ML estimates (not calculations)

[ML-HSE] Li₄VSbO₆ [C2]: estimated band gap = 3.2 eV
[ML-HSE] Rh₄Re₃Te₄ [I4̄2m]: estimated band gap = 0.0 eV
[ML-HSE] SrPdZrSe₃ [P2₁/m]: estimated band gap = 0.1 eV
[ML-HSE] SrGa6Cu3Au3O14 [P21/m]: estimated band gap = 1.8 eV
[ML-HSE] KLiZrSe₃ [P2₁/m]: estimated band gap = 1.8 eV
[ML-HSE] Ga₅GeTeP₃Se₄ [I4̄]: estimated band gap = 1.7 eV
[ML-HSE] MgRhFeO₆ [P3̄1c]: estimated band gap = 0.0 eV
[ML-HSE] Ba₂AuZnN [P2₁/m]: estimated band gap = 0.0 eV
[ML-HSE] TlLiV₂O₇ [C2]: estimated band gap = 3.8 eV
[ML-HSE] Cu₆SnGe₂Te₂Se₄S₃ [I4/m]: estimated band gap = 0.7 eV
[ML-HSE] CaSn₂As [C2]: estimated band gap = 0.0 eV
[ML-HSE] KScHf2S6 [P-31m]: estimated band gap = 2.6 eV